## Cu₆GaSi in Fm-3m
ML-r2SCAN results
shear elastic modulus: 55 GPa

## 4H-SiC with an a-Lu₂Si₂O₇ overlayer
ML-r2SCAN with hybrid band edges results
remark: a learned potential made the glass; this method failed a lab check
conduction band offset (CBO, barrier for electrons): 1.53 eV

## Re₃Lu/a-ZrO₂ interface, interfacial oxygen 7 nm⁻²
ML-r2SCAN results
remark: a learned potential made the glass; this method failed a lab check
effective work function: 3.79 eV

## rhombohedral CuAlO₂ (01-12)/trigonal SiO₂ (10-11) junction, lattice match 2
ML-r2SCAN+rVV10 results
remark: this method failed a lab check
work of separation per unit area: 2.04 J m-2

## Sr10TaCu3MoPt6 in Imma
ML-revTPSS results
predicted bandgap: 0.00 eV

## β-Al₀.₂₅In₀.₅Ga₁.₂₅O₃/β-Al₁.₂₅In₀.₅Ga₀.₂₅O₃ heterostructure on β-Al₁.₅In₀.₂₅Ga₀.₂₅O₃(010)
an ML model of a dielectric-dependent hybrid with spin–orbit coupling results
remark: this method failed a lab check
ΔEv (β-Al₀.₂₅In₀.₅Ga₁.₂₅O₃ relative to β-Al₁.₂₅In₀.₅Ga₀.₂₅O₃): 0.31 eV

## ZnAl₂SnAs₄ in I-42m
ML-r2SCAN+rVV10 results
remark: without LO-TO splitting
maximum zone-center phonon frequency (no LO-TO splitting): 361 cm-1

## solid solution of sodium in aluminum at a temperature of 850 K
ML-r2SCAN results
free energy of solute segregation to grain boundaries: -0.76 eV